Estimates, from a fitted model

Table. ML-estimated bulk modulus [GPa].
Y$_{7}$Ho$_{3}$Re intermetallic, 46.5
W$_{4}$RbC$_{2}$Cl$_{17}$, 15.4
GeMoSe$_{7}$W$_{2}$, 54
LaFeAsO$_{0.88}$F$_{0.12}$, 88
CoRuP, 221
Pd(OBr)2, 23.8
rubidium silver telluride RbAgTe, 24.5
Mg0.56Fe0.44O, 159